Estimates, from a fitted model

Each compound, then its ML-estimated T_m [K]
FeAg2 = 1210
CsLi = 385
NbPt = 2404
EuCu = 901
F6K3Tb = 1297
Hf3V4O16 = 1875
Y0.2Gd0.8S1.007O0.015 = 2406
ZrSnPt2 = 1941
Tb2InAg3S6 = 1336
ScSbSe3 = 1222
Nd3BO6 = 2179
TeBrCl [Pnma, no. 62] = 464
ZrCoSi [P-62m, no. 189] = 2012
AgNH2 = 501
Ge20H10F7NO6S4 = 568
Ni0.86Sr0.14F2 = 1390